Machine-learning estimates, not calculations

Q: What does estimated r²SCAN give for titanium hopping between interstitial positions in ZrO2 (P42/nmc) (tetragonal, q = +1)?
A: The migration barrier is 2.34 eV.

Task: estimate the surrogate HSE result for the beryllium-silicon pair (Be(i)–Si(In)) in bixbyite In2O3.
Answer: association energy for neutral defects (energy cost of separating the pair) 0.13 eV

Task: estimate the surrogate HSE result for Te on Si's site next to interstitial Mn in diamond cubic Si (Fd-3m).
Answer: association energy for neutral defects (energy cost of separating the pair) 0.8 eV

Q: What does surrogate r²SCAN give for bismuth hopping between interstitial positions in Al2O3 (R-3c) (corundum, q = +2)?
A: The migration barrier is 2.49 eV.